Values estimated by a neural network

ML-r²SCAN with HSE06 band edges predicts that nitrogen replacing oxygen (N_O) in ZnTiO3 (R-3) (remark: further charges may be stable) has a transition level ε(0/−) measured from the VBM of 1.78 eV. ML-r²SCAN+rVV10 gives Cs4Cd2SnGeTe8 (Cc) a K0 of 16.5 GPa. ML-r²SCAN+rVV10 gives the (101) surface of Pt2SbAl3 (P21) a WF of 4.64 eV. an ML model of a dielectric-dependent hybrid + SOC gives CaSnO3/LaAl0.25Sc0.75O3 on SrTiO3(001) (remark: this method failed a lab check) a conduction band step from CaSnO3 to LaAl0.25Sc0.75O3 of 2.02 eV.